These calculated values have been blurred a little, so none is exact

wurtzite AlN (P63mc), interstitial N next to interstitial N / approximate HSE06 (remark: the host may rearrange around N_i–N_i(-4); N_i–N_i(-4) may not be converged) / binding energy E_b (> 0 is attractive) for Fermi energy at the conduction band edge -1.24 eV
alpha-quartz SiO2 (P3221, #154), pair made of aluminum replacing silicon and tin replacing silicon (Al_Si–Sn_Si) / approximate HSE06 / binding energy E_b (> 0 is attractive) for Al_Si^1- + Sn_Si^0 → (Al_Si-Sn_Si)^1- 0.21 eV
zinc-blende CdTe (F-43m), vacancy of Te next to interstitial H / approximate HSE06 / (3+/1+) thermodynamic transition level above the valence band edge -0.43 eV
cubic Y2O3 (Ia-3, #206), pair made of interstitial hydrogen and interstitial hydrogen (H_i–H_i) / approximate HSE06 / (2+/0) thermodynamic transition level above the valence band edge 3.23 eV